Surrogate-model predictions for real and hypothetical materials

ML-r2SCAN+rVV10 predicts that Al2 Ga2 Mg1 Sr1 Te8 (I-42m) (at 300 K) has a lattice thermal conductivity (c) of 0.99 W/(m K).

ML-r²SCAN gives NaAlMo2O8 (P1) an electronic polarisability of 16.9 Å³ per formula unit.

ML-r²SCAN predicts that BaY8Sc5Ti10 (Cmmm) has a permittivity at 633 nm (ε1) of -2.7.

ML-r²SCAN gives ordered Sc$_{1.5}$AlGa$_{0.5}$N (C2) a colour CIELAB (L*) of 77.0.